Within ML-DFT-HSE06, interstitial S in HgIn2S4 (space group I-4) (remark: further charges may be stable) is found to have a transition level above valence band (+1/0) of 0.82 eV.

Within ML-DD-RSH-CAM, the F vacancy in Y4Ca3F18 (space group No. 217) (remark: further charges may be stable) is found to have a transition level above valence band (+1/0) of 8.95 eV.